Surrogate-model predictions

zinc-blende ZnS (space group F$\bar{4}$3m), Br$_{S}$-Li$_{Zn}$ by surrogate HSE -> binding energy (positive if they attract) (Br_S(+1) + Li_Zn(-1) → Br_S–Li_Zn(0)) 0.82 eV
rutile SnO$_2$ (space group P4$_2$/mnm), Al$_{Sn}$-Cu$_{i}$ by estimated HSE -> binding energy (positive if they attract) (Al_Sn(-1) + Cu_i(+1) → Al_Sn–Cu_i(0)) 0.94 eV
monoclinic ZrO$_2$, Li$_{Zr}$-Be$_{i}$ by ML-estimated HSE -> binding energy (positive if they attract) (between neutral defects) 7.56 eV
diamond cubic Si (space group Fd-3m), Ag on Si's site next to Sn on Si's site by ML-predicted HSE -> binding energy (positive if they attract) (Ag_Si(-1) + Sn_Si(0) → Ag_Si–Sn_Si(-1)) 0.31 eV
MgO, Zr$_{Mg}$-H$_{i}$ by ML-predicted HSE -> binding energy (positive if they attract) (Zr_Mg(0) + H_i(-1) → Zr_Mg–H_i(-1)) 0.75 eV
α-quartz SiO2 (space group P3221), Sn on Si's site next to interstitial Cr by estimated HSE -> binding energy (positive if they attract) (Sn_Si(-1) + Cr_i(0) → Sn_Si–Cr_i(-1)) 1.11 eV
4H-SiC, Cl$_{C}$-Sn$_{Si}$ by ML-estimated HSE -> binding energy (positive if they attract) (Cl_C(+1) + Sn_Si(0) → Cl_C–Sn_Si(+1)) 0.42 eV
InGaZnO$_4$ (space group P2/m), Fe$_{Ga}$-W$_{In}$, ordered alloy by ML-predicted HSE -> binding energy (positive if they attract) (between neutral defects) 0.61 eV
GaAs, In$_{Ga}$-C$_{i}$ by surrogate HSE -> binding energy (positive if they attract) (In_Ga(0) + C_i(0) → In_Ga–C_i(0)) 0.17 eV
CuAu-I ordered In$_{0.5}$Ga$_{0.5}$As (space group P$\bar{4}$m2), B$_{In}$-O$_{As}$, ordered alloy by ML-HSE -> binding energy (positive if they attract) (B_In(0) + O_As(+1) → B_In–O_As(+1)) 0.1 eV
α-Al$_2$O$_3$ (space group R$\bar{3}$c), K$_{Al}$-La$_{Al}$ by estimated HSE -> binding energy (positive if they attract) (Fermi level at the conduction band's bottom) 0.41 eV
ordered Hf$_{0.5}$Zr$_{0.5}$O$_2$ (space group Pc), Vac$_{Hf}$-Vac$_{Hf}$, ordered alloy by estimated HSE -> binding energy (positive if they attract) (Fermi level at mid-gap) -1.38 eV
ferroelectric orthorhombic HfO$_2$, Al$_{Hf}$-Ba$_{Hf}$ by ML-estimated HSE -> binding energy (positive if they attract) (between neutral defects) 1.67 eV
hexagonal La2O3 (space group P-3m1), Be on La's site next to Fe on La's site by surrogate HSE -> binding energy (positive if they attract) (Be_La(+1) + Fe_La(0) → Be_La–Fe_La(+1)) 0.66 eV
GaN, Mn$_{Ga}$-Ti$_{Ga}$ by ML-predicted HSE -> binding energy (positive if they attract) (Mn_Ga(0) + Ti_Ga(+1) → Mn_Ga–Ti_Ga(+1)) 0.2 eV
beta-Ga$_2$O$_3$ (space group C2/m), Cl$_{O}$-F$_{i}$ by surrogate HSE -> binding energy (positive if they attract) (Fermi level at mid-gap) 0.88 eV